# Estimates from a network trained on simulations for possibly hypothetical materials (not simulated directly)

At the ML-r²SCAN level, Co2NiPt (I-4m2) shows a charge-current spin polarization Pj of 52 %.

At the ML-r²SCAN level, Al₂V₂Fe₃Si₂Ni₂Os (Amm2) shows a charge-current spin polarization Pj of 16 %.

According to ML-r²SCAN, Ti12CuSn3 (P4/mmm) has a charge-current spin polarization Pj of 4 %.

According to ML-r²SCAN, HfNCoIr (R3) has a charge-current spin polarization Pj of 3 %.